Estimates for ideal, clean interfaces

With ML-r2SCAN+rVV10, we obtain for Rb<sub>2</sub>PtC<sub>2</sub>(10-10) [P-3m1] covered by Er(10-10) [P6<sub>3</sub>/mmc] (remark: this method failed a lab check: work of separation) a work of separation of 0.7 J/m².